Properties predicted by machine learning for possibly hypothetical materials

GaSb/Si0.125Ge0.875 on GaSb(001); ML-HSE06 + spin-orbit coupling (remark: this method failed a lab check); hole barrier from GaSb into Si$_{0.125}$Ge$_{0.875}$ -0.18 eV